According to an ML model of a dielectric-dependent hybrid with spin–orbit coupling, the junction between β-Al$_{0.75}$In$_{0.5}$Ga$_{0.75}$O$_{3}$ and β-AlGaO$_{3}$, ($\bar{2}$01) orientation, at the in-plane lattice constant of β-Ga$_{2}$O$_{3}$ (remark: this method failed a lab check) has a barrier height for holes going from β-Al$_{0.75}$In$_{0.5}$Ga$_{0.75}$O$_{3}$ to β-AlGaO$_{3}$ of 0.49 eV.
According to ML-r2SCAN+rVV10, monolayer tin monoxide in contact with zinc (10$\bar{1}$0) has an unrelaxed separation energy per unit area of 0.36 J m-2.
At the ML-r2SCAN+U+rVV10 level, Al2TiBr8 in C2/c shows an effective mass of electrons of 29 m_0.
At the ML-r2SCAN+rVV10 level, hexagonal ScIn$_{5}$Se$_{3}$S$_{6}$ in P6$_{3}$cm shows a m$_{h}$* of 1.42 m_0.
According to ML-DFT (r2SCAN), purple plague/Ga$_{2}$AsSb (001) has an interfacial energy γ of 0.77 J m-2.
According to ML-DFT (r2SCAN), hexagonal Rb$_{5}$Cd$_{5}$Si$_{2}$C$_{3}$O$_{15}$F$_{5}$(10$\bar{1}$0) surface in P$\bar{6}$2m (from the bulk band edges) has an ionization potential (IP) of 5.76 eV.
According to ML-r2SCAN+rVV10, the Nb$_{2}$AgTe$_{4}$ homobilayer (remark: this method failed a lab check) has a work of separation of 0.449 J m-2.
According to ML-DFT (r2SCAN), cubic Ba$_{6}$La$_{4}$Cd$_{5}$Cu$_{5}$(110) surface in P$\bar{4}$3m has a surface energy σ of 0.56 J m-2.
According to ML-r2SCAN+rVV10, Sb and Ag on each other's sites in KAg4Sb2HS6 in Pca21 (charge: 0) has a total energy change on exchanging the positions of two nearby atoms of 1.48 eV.
At the ML-r2SCAN+U level, MnHfO3 in R-3 (at 300 K) shows a phonon thermal conductivity of the isotopically pure crystal of 6.3 W m⁻¹ K⁻¹.
According to an ML model of a learned potential, amorphous Ge28Ga29Se43 has a mass density ρ$_{m}$ of 4.69 g/cm³.
According to ML-HSE06 with spin–orbit coupling, the junction between GaAsSb (Sb fraction 0.1875) and gallium arsenide, (001) orientation, at the in-plane lattice constant of In$_{0.045}$Ga$_{0.955}$As (remark: this method failed a lab check) has a barrier height for holes going from GaAs$_{0.8125}$Sb$_{0.1875}$ to GaAs of 0.28 eV.
At the ML-RPBE level, orthorhombic Pd$_{5}$AuAl$_{6}$(010) surface in Cmmm shows an E$_{ads}$(H) from RPBE of 0.04 eV.
According to ML-r2SCAN+rVV10 with HSE06 band edges, monolayer tin disulfide in contact with nickel (100) (remark: this method failed a lab check) has an n-type SBH of 0.65 eV.
According to ML-DFT (r2SCAN), monoclinic La$_{3}$Sc$_{4}$Cu$_{18}$Pb$_{3}$ in Cm has a K$_{0}$ of 90 GPa.
At the ML-DFT (r2SCAN) level, monoclinic Na$_{3}$Cd$_{2}$SbO$_{6}$ in C2/c shows a m$_{h}$* of 4.1 m_0.
At the ML-DFT (r2SCAN) level, a dilute solid solution of copper in hexagonal P (elemental phosphorus) in P6$_{3}$/mmc shows a solution energy E$_{sol}$ (elemental solute reference) of 0.91 eV.
At the ML-r2SCAN on a learned potential's paths level, vacancy-mediated Zn self-diffusion in trigonal CuZn$_{2}$ in P$\bar{3}$m1 (path: the easiest) shows a migration barrier of 0.33 eV.
At the ML-DFT (r2SCAN) level, orthorhombic La$_{3}$Sc$_{2}$Si$_{2}$Ni$_{7}$ in Pmmn shows an estimated electronic band gap of 0.00 eV.
According to ML-DFT (r2SCAN), rhombohedral Mg$_{25}$CoP$_{18}$Rh$_{21}$ in R3m has a plasma frequency ω$_{p}$ of 2.75 eV.
According to ML-r2SCAN+rVV10 with HSE06 band edges, monolayer WSi$_{2}$N$_{4}$ in contact with niobium nitride (100) (remark: this method failed a lab check) has an n-type SBH of 0.07 eV.
According to ML-HSE06 with spin–orbit coupling, In0.5Al0.125Ga0.375As0.6875P0.3125/Hg0.0625Zn0.9375S0.625Se0.25Te0.125 on Zn0.5Mg0.5Se(001) (remark: this method failed a lab check) has a barrier height for holes going from In$_{0.5}$Al$_{0.125}$Ga$_{0.375}$As$_{0.6875}$P$_{0.3125}$ to Hg$_{0.0625}$Zn$_{0.9375}$S$_{0.625}$Se$_{0.25}$Te$_{0.125}$ of 0.56 eV.
At the ML-hybrid DFT (HSE06) level, ZrSn2 in P6222 shows an estimated electronic band gap of 0.00 eV.
At the ML-r2SCAN+rVV10 level, hexagonal C$_{13}$H$_{8}$Br$_{3}$NO(10$\bar{1}$0) surface in P6$_{3}$ shows an ionization potential (IP) of 5.63 eV.